The following values are all machine-learning estimates of the named functional's results, rather than calculations or measurements. Some random noise has been added.

Result for W at an interstitial site at the interface that Si(111) forms with LaOs2 (remark: an idealized interface), estimated r2SCAN level, segregation energy (best interface site versus semiconductor bulk, negative values favour pile-up): -1.36 eV.
Estimated HSE06 neutral binding energy (referenced to the two isolated neutral defects, positive if pairing is favoured) for the Mn_Si substitutional defect paired with the Cr interstitial at nearest-neighbour distance in Si: 2.6 eV.
We report the estimated r2SCAN+rVV10 relaxed work of separation for Sb(0001) deposited over 11.1 atoms of B per square nanometre on NiSi(011) (MnP structure) (remark: this method has passed no lab check, and failed one on pairs that react) as about 0.33 J/m².
For a system consisting of an empty Ti lattice site in the first coordination shell of Sn on the Ti sublattice in tetragonal SrTiO3 (remark: all defects neutral), the estimated HSE06 binding energy is -0.1 eV.
For the Cu interstitial adjacent to an interstitial Sc atom in Si (Fd-3m) (remark: all defects neutral), estimated HSE06 gives the defect-defect binding energy as 0.75 eV.
This section concerns the W(110)/N-ended TaN(11-21) (ε-TaN structure) boundary decorated with an amount of B equivalent to 1/3 ML (remark: not checked against measurements), whose film-substrate work of separation (including relaxation, with the impurity remaining on the surface where it is more stable) in estimated r2SCAN is 3.37 J/m2.
The estimated HSE06 functional places the defect-pair binding energy for a complex of a single Co atom replacing Si and substitutional Ga on the Si site at nearest-neighbour separation in Si (Fd-3m) (remark: all defects neutral) at 0.10 eV.
